Approximate values from a learned model (not first-principles results).

1. bcc V(110) on top of cubic RuSi(110): ML-r2SCAN+rVV10 with HSE06 band edges (remark: this method failed a lab check) φ_Bn 0.44 eV